amorphous Sb oxynitride with 37% N was studied in ML-r2SCAN with HSE06's shift (remark: a learned potential made the glass; this method failed a lab check), where its estimated Tauc bandgap E_g equals 2.64 eV.
Ti2AsO4H4 [P21/m] was studied in ML-r2SCAN meta-GGA, where its estimated energy band gap equals 0.20 eV.
Within ML-r2SCAN+rVV10, Si31.7Y5.2Zr3.2O23.9N35.9 glass (remark: a learned potential made the glass) is found to have a density ρ of 3.46 g/cc.
Within ML-r2SCAN+rVV10, a (101)-oriented surface of SnRb5P3 [Pnma] is found to have an ionisation energy of 2.14 eV.